* Y2SnSbTe3 (R3m, no. 160): ML-r²SCAN formation energy from the elements -1.09 eV atom⁻¹
* Ag2Mg17S18 (P-421m, no. 113), temperature: 300: ML-r²SCAN mean κ_lat at 300 K with no phonon–isotope scattering (r2SCAN phonon BTE) 3.5 W/mK
* Y3Ni4Si4 (Immm): ML-r²SCAN modulus of elasticity in shear 72 GPa
* ordered Ga0.25Al0.75N (Pm, no. 6), substitutional C impurity at the N site: ML-r2SCAN with HSE06 band edges (remark: further charges may be stable) (0/1-) thermodynamic transition level above the valence band edge 1.61 eV
* Ti4Mn3Al2GaC3 (P4132, no. 213), (210) face: ML-r2SCAN+rVV10 γ_surf 2.43 J/m2
* NiPd10Se5 (P21212, no. 18): ML-r²SCAN B0 127 GPa
* Bi3ScO6 (R-3, no. 148), substitutional Pt impurity at the Bi site: an ML model of the study of a defect (r2SCAN, against HSE06's band edges) (remark: further charges may be stable) defect formation energy at mid-gap under the most favorable growth conditions 1.30 eV
* La6PdGe2 (Fm-3m, no. 225): ML-r²SCAN estimated E_gap 0.00 eV
* amorphous Hf0.43Si0.16B0.17H0.24 (ρ = 2.492 g/cm³): ML-r2SCAN+rVV10 (remark: a learned potential made the glass) formation energy per atom (E_form) -0.29 eV atom⁻¹
* Sr9Y4Sc8S24 (P-1, no. 2): ML-r2SCAN+rVV10 estimated E_gap 0.00 eV
* Ba5Y2As2S (C2/m, no. 12): ML-r2SCAN+rVV10 formation energy from the elements -1.14 eV atom⁻¹
* NaSr2Pd (C2/m, no. 12), (31-2) face: ML-r²SCAN workfunction 2.57 eV
* Ag7NbS6 (Pc, no. 7): ML-r2SCAN+rVV10 (remark: without LO-TO splitting) ω_max(Γ) 406 cm^-1
* Ta4Pt3Te6S8 (Pmmm, no. 47): ML-HSE estimated E_gap 0.00 eV
* Sr3InRhO6 (R-3c, no. 167), substitutional Mn impurity at the Rh site: ML-HSE (remark: further charges may be stable) (1+/0) thermodynamic transition level above the valence band edge 0.98 eV
* Pt3Mo2Zn4GeSb (P3m1, no. 156), (10-10) face: ML-r²SCAN adsorption energy E_ads of H at the r2SCAN level -0.63 eV
* Ba2SnO4 (I4/mmm, no. 139), H interstitial, in the growth that favours it most: ML-r2SCAN with HSE06 band edges (remark: further charges may be stable) defect formation enthalpy with the Fermi energy at midgap 0.56 eV
* MgMoTeO6 (P21212), F on O's site: ML-r2SCAN+rVV10 with HSE06 band edges (remark: further charges may be stable) (1+/0) thermodynamic transition level above the valence band edge 3.25 eV
* La4N2S3 (C2/m), at 300 K: ML-r²SCAN isotopically pure κph 5.4 W/mK
* Mn2Co2GaGe (P2/m, no. 10), (001) face: ML-r²SCAN workfunction 4.11 eV
* In (P63/mmc, no. 194), (0001) face: ML-r²SCAN workfunction 3.88 eV
* trigonal ZrS2(0001)/cubic Si(110) interface: ML-r2SCAN+rVV10 with HSE06 band edges valence band discontinuity ΔEv (positive if higher in the film) -0.54 eV
* amorphous Bi0.05Te0.56Se0.39: ML-r2SCAN with HSE06's shift (remark: a learned potential made the glass; this method failed a lab check) estimated Tauc optical gap 0.66 eV
* AgZn2Al2 (R-3m, no. 166): ML-r²SCAN formation energy from the elements 0.02 eV atom⁻¹
* amorphous Si87Ta13 oxynitride with 28% N: an ML model of a learned potential mass density ρm 3.27 g/cm^3
* TiS2/PtTe2 monolayer: ML-r2SCAN+rVV10 unrelaxed work of adhesion 0.31 J/m2
* Al0.75Ga0.25As/Hg0.25Cd0.75Se interface, pseudomorphic on AlAs0.75P0.25(001): ML-HSE06+SOC (remark: this method failed a lab check) conduction band discontinuity ΔEc (positive if higher in the second layer) -1.20 eV
* (H3O)NaSO4 (Pna21, no. 33), substitutional C impurity at the O site: ML-HSE (remark: further charges may be stable) (0/1-) thermodynamic transition level above the valence band edge 3.30 eV
* amorphous Si0.73Al0.27O1.865: ML-r²SCAN (remark: a learned potential made the glass) formation energy per atom (ΔEf) -2.94 eV atom⁻¹
* Ba2PdSi (P21/m, no. 11): ML-r²SCAN modulus of elasticity in shear 11.1 GPa
* Si2Sn4Ge3S15 (C2/c, no. 15): ML-r2SCAN+rVV10 B0 24.7 GPa
* Au2SnGa (P4/mmm, no. 123): ML-r²SCAN formation energy from the elements -0.04 eV atom⁻¹